Calculated results with some random noise added

{"formula": "HfO2", "sg": "P21/c", "case": "K migration by the interstitial mechanism, monoclinic, charge +1", "xc": "approximate r²SCAN", "migration barrier Em in the [0 1 0] direction [eV]": 2.74}